Formula	Space group	System	Theory	Remark	Result
orthorhombic LiSrGaF6	#38	-	ML-r²SCAN	-	formation energy -3.4 eV per atom
Ge/SiGe (43.75% Ge) heterojunction on a (001) GaAs substrate	-	-	ML-HSE06 + SOC	this method failed a lab check	electron barrier from the first layer into the second -0.3 eV
triclinic (NO)(SO2)(BF4)	#2	(30-1)-oriented surface, from the bulk band edges	ML-r²SCAN	-	ionization energy 9.0 eV
In	I4/mmm	dilute Hf solute	ML-r²SCAN	-	heat of solution from its element 0.1 eV